ML-r2SCAN+U predicts that cubic KMnF₃ (space group Pm-3m, cubic) has an elastic modulus c12 of 34 GPa. ML-r²SCAN predicts that rhombohedral BeCoSi₃Ni₃Sn₃ (space group R3m, rhombohedral) has a F_vib including zero-point energy at 1000 K of -323 meV atom⁻¹. ML-r2SCAN+rVV10 gives the hexagonal Tc(0001)/hexagonal Sc₅Ge₃(0001) interface a ΔΦ (Tc relative to Sc₅Ge₃) of 1.52 eV. ML-r2SCAN+rVV10 predicts that the cubic ScPt(110)/rhombohedral Bi₂Te₂Se(0001) interface has a closest atomic contact across the interface of 2.80 Å.